Estimated by a model fitted to DFT

When F-43m YNiSb(100) on I-42d CuInTe2(001) is calculated with ML-predicted r2SCAN+rVV10, the interface separation energy is 1.66 J m-2.

When ScRh$_3$(100) on a Bi(0001) substrate is calculated with ML-predicted r2SCAN+rVV10, the interface separation energy is 2.28 J m-2.

We ran ML-predicted r2SCAN+rVV10 on FePd(001) on a CaMoO$_4$(001) substrate (remark: this method failed a lab check: work of separation) and found that its interface separation energy is 1.95 J m-2.

When Pm-3m RuAl(110) on Pm-3m Ti3AlC(110) is calculated with ML-predicted r2SCAN+rVV10, the interface separation energy is 4.79 J m-2.